ML MoSSe (Se side down) supported on ZrSiS by ML-r2SCAN+rVV10 with HSE06 band edges (remark: this method failed a lab check) -> φBn 1.2 eV
monolayer BiOI on NiSi2(111) by ML-r2SCAN+rVV10 with HSE06 band edges (remark: this method failed a lab check) -> φBn -0.2 eV
ML α-In₂Se₃ (octahedral In down) supported on IrO₂(110) by ML-r2SCAN+rVV10 with HSE06 band edges (remark: this method failed a lab check) -> φBn 0.1 eV
ML α-In₂Se₃ (octahedral In down) supported on Nb(110) by ML-r2SCAN+rVV10 with HSE06 band edges (remark: this method failed a lab check) -> φBn 0.4 eV
ML antimonene supported on Cu(111) by ML-r2SCAN+rVV10 with HSE06 band edges (remark: this method failed a lab check) -> φBn 0.7 eV
monolayer GeS on Ti(0001) by ML-r2SCAN+rVV10 with HSE06 band edges (remark: this method failed a lab check) -> φBn 1.4 eV
monolayer PbI2 on Bi(01-12) by ML-r2SCAN+rVV10 with HSE06 band edges (remark: this method failed a lab check) -> φBn -0.1 eV
ML arsenene supported on Au(110) by ML-r2SCAN+rVV10 with HSE06 band edges (remark: this method failed a lab check) -> φBn 0.6 eV
monolayer WSSe (S side down) on Cu(100) by ML-r2SCAN+rVV10 with HSE06 band edges (remark: this method failed a lab check) -> φBn 0.5 eV
ML SnO supported on Pt₃Sn(111) by ML-r2SCAN+rVV10 with HSE06 band edges (remark: this method failed a lab check) -> φBn 1.5 eV
ML ZrS₃ supported on Pt(110) by ML-r2SCAN+rVV10 with HSE06 band edges (remark: this method failed a lab check) -> φBn 0.4 eV
ML phosphorene supported on V(100) by ML-r2SCAN+rVV10 with HSE06 band edges (remark: this method failed a lab check) -> φBn 1.0 eV
ML GaS supported on HfN(100) by ML-r2SCAN+rVV10 with HSE06 band edges (remark: this method failed a lab check) -> φBn 0.6 eV
ML HfS₂ supported on NbN(100) by ML-r2SCAN+rVV10 with HSE06 band edges (remark: this method failed a lab check) -> φBn 0.3 eV
ML ZrSe₂ supported on Sb(011̄2) by ML-r2SCAN+rVV10 with HSE06 band edges (remark: this method failed a lab check) -> φBn 0.2 eV
ML GaTe supported on Hf(0001) by ML-r2SCAN+rVV10 with HSE06 band edges (remark: this method failed a lab check) -> φBn 0.7 eV
monolayer PtTe2 on Cr(110) by ML-r2SCAN+rVV10 with HSE06 band edges (remark: this method failed a lab check) -> φBn 1.0 eV
ML HfSe₂ supported on IrTe₂ by ML-r2SCAN+rVV10 with HSE06 band edges (remark: this method failed a lab check) -> φBn 0.3 eV
ML SnS supported on In(101) by ML-r2SCAN+rVV10 with HSE06 band edges (remark: this method failed a lab check) -> φBn 0.8 eV
monolayer GaTe on Pd(111) by ML-r2SCAN+rVV10 with HSE06 band edges (remark: this method failed a lab check) -> φBn 1.0 eV
ML WSSe (Se side down) supported on AuIn₂(111) by ML-r2SCAN+rVV10 with HSE06 band edges (remark: this method failed a lab check) -> φBn 0.9 eV
ML GeSe supported on In(101) by ML-r2SCAN+rVV10 with HSE06 band edges (remark: this method failed a lab check) -> φBn 0.7 eV
ML SnS supported on Ta(111) by ML-r2SCAN+rVV10 with HSE06 band edges (remark: this method failed a lab check) -> φBn 0.9 eV
ML GaS supported on TaN(110) by ML-r2SCAN+rVV10 with HSE06 band edges (remark: this method failed a lab check) -> φBn 1.2 eV
ML PdS₂ supported on Zn(101̄0) by ML-r2SCAN+rVV10 with HSE06 band edges (remark: this method failed a lab check) -> φBn 0.5 eV
monolayer SnSe on Tl(10-10) by ML-r2SCAN+rVV10 with HSE06 band edges (remark: this method failed a lab check) -> φBn 0.5 eV
monolayer MoTe2 on Au(110) by ML-r2SCAN+rVV10 with HSE06 band edges (remark: this method failed a lab check) -> φBn 0.5 eV
ML WSe₂ supported on 1T-TaS₂ by ML-r2SCAN+rVV10 with HSE06 band edges (remark: this method failed a lab check) -> φBn 1.5 eV
monolayer GeS on Cu(100) by ML-r2SCAN+rVV10 with HSE06 band edges (remark: this method failed a lab check) -> φBn 0.9 eV
ML ZrS₃ supported on Ag(111) by ML-r2SCAN+rVV10 with HSE06 band edges (remark: this method failed a lab check) -> φBn 0.0 eV
ML MoSSe (Se side down) supported on Hf(0001) by ML-r2SCAN+rVV10 with HSE06 band edges (remark: this method failed a lab check) -> φBn 0.8 eV
ML phosphorene supported on Rh(111) by ML-r2SCAN+rVV10 with HSE06 band edges (remark: this method failed a lab check) -> φBn 0.5 eV